# A fitted model's guesses for real and hypothetical materials

MgAs2 in C2221, (021) surface | ML-DFT (r2SCAN) | E<sub>vac</sub> − E<sub>VBM</sub>: 4.72 eV
monoclinic Ba<sub>2</sub>Bi<sub>2</sub>Te<sub>5</sub>(100) surface in P2<sub>1</sub>/c | an ML model of the study of adsorption in HSE06+D4 (starting from r2SCAN's structures) | adsorption energy E<sub>ads</sub> of CO calculated using HSE06 with the D4 dispersion correction: -0.27 eV
ZnO–InAlN (In content 37.5%) heterointerface (substrate: In<sub>0.08</sub>Ga<sub>0.92</sub>N(0001)) | ML-HSE06 + spin-orbit coupling (remark: this method failed a lab check) | band offset VBM(ZnO) − VBM(In<sub>0.375</sub>Al<sub>0.625</sub>N): 0.06 eV
tetragonal BaRu<sub>2</sub>Sb<sub>2</sub> in I4/mmm | ML-DFT (r2SCAN) | intrinsic resistivity at 300 K: 33.4 uOhm cm
monoclinic Cs<sub>2</sub>TlYBr<sub>6</sub> in P2<sub>1</sub>/c | ML-hybrid DFT (HSE06) | estimated band gap: 4.62 eV
Ti4NbN4 in I4/m, (130) surface | ML-DFT (r2SCAN) | electron work function: 2.94 eV
monoclinic RbGaCr<sub>2</sub>S<sub>8</sub> in C2/m, S<sub>i</sub> | ML-hybrid DFT (HSE06) (remark: further charges may be stable) | transition level ε(+1/0) measured from the VBM: 0.52 eV
monoclinic Mn<sub>3</sub>Fe<sub>2</sub>Co<sub>15</sub>Ni<sub>20</sub>B<sub>20</sub> in P2 | ML-DFT (r2SCAN) | intraband plasma frequency: 2.16 eV
monoclinic Nb<sub>2</sub>NiP<sub>3</sub>(112) surface in C2/m | ML-DFT (r2SCAN) | electron work function: 4.64 eV
In0.625Al0.1875Ga0.1875As/In0.4375Al0.5625As0.9375P0.0625 on InP(001) | ML-HSE06 + spin-orbit coupling (remark: this method failed a lab check) | band offset VBM(In<sub>0.625</sub>Al<sub>0.1875</sub>Ga<sub>0.1875</sub>As) − VBM(In<sub>0.4375</sub>Al<sub>0.5625</sub>As<sub>0.9375</sub>P<sub>0.0625</sub>): 0.22 eV
Cr7Re6 in R-3m, (0001) surface | ML-DFT (r2SCAN) | surface energy γ: 3.02 J m⁻²
tetragonal Cu<sub>3</sub>MoO<sub>3</sub> in P4mm | ML-DFT (r2SCAN) | estimated band gap: 0.00 eV